Estimated by a model fitted to DFT

ML-predicted HSE06 predicts that Be occupying one Si site and B substituting for Si side by side in hafnon (HfSiO4) (remark: shallow levels aren't counted) has a 0/-1 charge-state transition energy above the VBM of 1.41 eV.

estimated HSE predicts that a missing O atom neighboring an interstitial vanadium atom in alpha-alumina has an E_bind (V_{O}^-2 + vanadium_{i}^-1 ⇌ (V_{O}–vanadium_{i})^-3, energy cost of separating the pair) of 2.79 eV.

ML-HSE06 gives the 1NN complex of C at an interstitial site with the Ti-on-Si substitution in 4H-SiC (remark: shallow levels aren't counted) a transition level above valence band (+1/0) of 1.36 eV.

surrogate HSE06 gives a defect pair of an interstitial vanadium atom and a B-on-Sc substitution in C-type Sc2O3 an E_bind ((B_Sc-vanadium_i)^{•} from B_Sc^{×} + vanadium_i^{•}, energy released on pairing) of 1.58 eV.

estimated HSE06 gives the Hf-on-Ga substitution paired with a vacancy left by a missing Ga atom at nearest-neighbour distance in wurtzite GaN (P63mc) (remark: shallow levels aren't counted) a +1/0 level, VBM-referenced of 0.79 eV.

ML-predicted HSE06 predicts that Mn in interstitial configuration with charge 0 in AlN (P63mc) (wurtzite) has a kinetic barrier to long-range diffusion of 1.19 eV.

ML-estimated HSE06 gives the Fe_i-O_i pair in polar orthorhombic HfO2 a Fermi-level-dependent binding energy at mid-gap of 0.88 eV.

ML-estimated HSE06 predicts that a single O interstitial adjacent to the O-on-Si substitution in α-quartz SiO2 (P3221) has a binding energy of the pair in charge state -2 of 2.95 eV.

ML-estimated HSE06 gives B on Mg's site next to Ba on Mg's site in rock-salt MgO a E_B (neutral) of 0.77 eV.

ML-predicted HSE06 gives the nearest-neighbour pair of Cl at an interstitial site and Ta on the Sn sublattice in litharge-type SnO a pair binding energy at total charge +2 of 0.17 eV.

surrogate HSE06 gives Ca on Si's site next to interstitial N in β-Si3N4 (P63/m) a binding energy, neutral complex from neutral partners of 2.77 eV.

ML-predicted HSE06 gives Fe(i), q = +3 in GaAs (F-43m) (zinc-blende) a long-range migration barrier of 0.91 eV.

estimated HSE06 gives substitutional C on the Zn sublattice next to a missing Zn atom in wurtzite ZnO (remark: shallow levels aren't counted) a charge transition level (+1/0) below the conduction band minimum of 2.05 eV.

surrogate HSE06 predicts that the O_Si-Se_Si complex in silicon has a binding energy (positive if they attract) (O_Si(0) + Se_Si(+1) → O_Si–Se_Si(+1)) of 2.46 eV.

ML-predicted HSE06 predicts that Y in place of one Zr atom paired with a Cu atom at an interstitial site in monoclinic ZrO2 (P21/c) has a binding energy of the complex formed via Y_Zr(-1) + Cu_i(+1) → Y_Zr–Cu_i(0) of 0.33 eV.

ML-predicted HSE06 predicts that a complex of Mo on the B sublattice and the F-on-N substitution at nearest-neighbour separation in cubic BN has a pair binding energy (F_N(-2) + Mo_B(-1) → F_N–Mo_B(-3)) of 3.75 eV.

ML-estimated r2SCAN predicts that Cr on interstitial sites in the +1 charge state in Ga2O3 (β-phase) has an activation energy for migration of 0.3 eV.

ML-r2SCAN predicts that B on interstitial sites in the +3 charge state in In0.5Ga0.5As, with In and Ga in alternate (001) planes (the real alloy is mostly random) has a rate-limiting migration barrier of 1.15 eV.

surrogate HSE06 predicts that the Br_S-K_Mo pair in bulk 2H-MoS2 has a complex binding energy for total charge -2 of 1.42 eV.

ML-predicted HSE06 predicts that Si on Zn's site next to Sn on Ga's site in InGaZnO4 (P2/m) (an ordered alloy) has a binding energy associated with Si_Zn(+2) + Sn_Ga(+1) → Si_Zn–Sn_Ga(+3) of -0.67 eV.

ML-HSE06 predicts that Fe on Ti's site next to a vacancy of Ti in anatase TiO2 (remark: shallow levels aren't counted) has a -1/-5 thermodynamic level (from VBM) of 1.99 eV.

ML-HSE06 predicts that a Re_In substitution paired with an indium vacancy in bixbyite In2O3 (Ia-3) has a binding energy (positive if they attract) (Fermi level at mid-gap) of 2.06 eV.

ML-predicted HSE06 predicts that the nearest-neighbour configuration of Sn at a site normally held by Ge and the Pt-on-Ge substitution in germanium (remark: shallow levels aren't counted) has a transition level above valence band (+1/0) of 0.03 eV.

estimated HSE06 gives the F_O-C_i pair in zircon, ZrSiO4 (remark: shallow levels aren't counted) a transition level above valence band (+3/+2) of 2.4 eV.